Formula, Functional, Remark, Work of separation [J/m²]
tetragonal ZrAl3(001)/orthorhombic Sr3Sn2O7(100) stack, ML-r2SCAN+rVV10, this method failed a lab check, 1.19
cubic VN(100)/rhombohedral Cr2O3(0001) stack, ML-r2SCAN+rVV10, this method failed a lab check, 1.76
tetragonal MoO2(100)/trigonal Li2ZrF6(10-11) stack, ML-r2SCAN+rVV10, this method failed a lab check, 0.76
orthorhombic CuSe2(010)/hexagonal ScB2(10-11) stack, ML-r2SCAN+rVV10, this method failed a lab check, 2.33
rhombohedral Ni3S2(10-11)/cubic GaN(100) stack, ML-r2SCAN+rVV10, this method failed a lab check, 2.55
cubic PbTe(110)/orthorhombic MgSiN2(010) stack, ML-r2SCAN+rVV10, this method failed a lab check, 0.65
"cubic KMgF3(100)/cubic GaAs(100) stack, fit 2", ML-r2SCAN+rVV10, this method failed a lab check, 0.58
cubic Pt(100)/hexagonal Lu(10-11) stack, ML-r2SCAN+rVV10, this method failed a lab check, 5.87
R-3 CaSnO3(0001) on Fm-3m LiF(100), ML-r2SCAN+rVV10, this method failed a lab check, 0.61
"Pnma ScAlO3(100) on F-43m TmNiSb(100), fit 2", ML-r2SCAN+rVV10, this method failed a lab check, 1.44
cubic Si(100)/orthorhombic FeP2(010) stack, ML-r2SCAN+rVV10, this method failed a lab check, 2.20
cubic ScAs(100)/cubic CdSe(100) stack, ML-r2SCAN+rVV10, this method failed a lab check, 0.72
rhombohedral LaAlO3(10-14)/rhombohedral Cr2O3(01-12) stack, ML-r2SCAN+rVV10, this method failed a lab check, 2.11
monoclinic Ag2SiS3(001)/cubic BeTe(110) stack, ML-r2SCAN+rVV10, this method failed a lab check, 0.35
hexagonal Re(10-11)/cubic TiC(100) stack, ML-r2SCAN+rVV10, this method failed a lab check, 4.45
cubic YPtSb(110)/tetragonal InGaP2(100) [zincblende (110)] stack, ML-r2SCAN+rVV10, this method failed a lab check, 1.34
"P21/c La2Si2O7(001) on Cmcm KI(010), fit 2", ML-r2SCAN+rVV10, this method failed a lab check, 0.53
Pm-3m YPt3(100) on Pnma Sr2Ge(001), ML-r2SCAN+rVV10, this method failed a lab check, 2.71
Pm-3m Ti3AlC(100) on C2/m CuAl(11-2), ML-r2SCAN+rVV10, this method failed a lab check, 3.17
trigonal BaZnO2(01-12)/cubic LaSn3(100) stack, ML-r2SCAN+rVV10, this method failed a lab check, 1.52
I4/mmm Hf3Te2(001) on R3c ZnSnO3(11-20), ML-r2SCAN+rVV10, this method failed a lab check, 0.50
monoclinic BiVO4(010)/W(110) (Im-3m) stack, ML-r2SCAN+rVV10, this method failed a lab check, 2.51
cubic Pd(111)/orthorhombic InS(010) stack, ML-r2SCAN+rVV10, this method failed a lab check, 2.40
tetragonal TaMoN(001)/cubic ErAs(100) stack, ML-r2SCAN+rVV10, this method failed a lab check, 1.27
tetragonal NbBO4(100)/monoclinic Y2MoO6(110) stack, ML-r2SCAN+rVV10, this method failed a lab check, 1.46
"cubic Au(100)/cubic GaP(100) stack, fit 2", ML-r2SCAN+rVV10, this method failed a lab check, 2.01
orthorhombic LaLuO3(100)/hexagonal WSe2(0001) stack, ML-r2SCAN+rVV10, this method failed a lab check, 0.41
rhombohedral LaAlO3(11-20)/tetragonal Sr2TiO4(001) stack, ML-r2SCAN+rVV10, this method failed a lab check, 0.92
"Pnma MoGe2(001) on P-3m1 Co2InSi2(0001), fit 3", ML-r2SCAN+rVV10, this method failed a lab check, 2.81
tetragonal LaCuOSe(102)/orthorhombic MgTi2O5(110) stack, ML-r2SCAN+rVV10, this method failed a lab check, 1.00
Fm-3m Al(111) on Pnnm RuAs2(001), ML-r2SCAN+rVV10, this method failed a lab check, 2.58
tetragonal Ti5Se4(100)/tetragonal BaTiO3(110) stack, ML-r2SCAN+rVV10, this method failed a lab check, 0.99